Ag3PSe4 (space group Pmn21), interstitial H by an ML model of the study of a defect (r2SCAN, against HSE06's band edges) (remark: further charges may be stable) -> defect formation energy E_f (EF at midgap, most favorable chemical potentials) 1.46 eV
In₀.₀₆₂₅Al₀.₄₃₇₅Ga₀.₅N/AlN heterojunction on GaN(101̄0) by ML-HSE06 + SOC (remark: this method failed a lab check) -> CBO (second layer − the first layer) 0.95 eV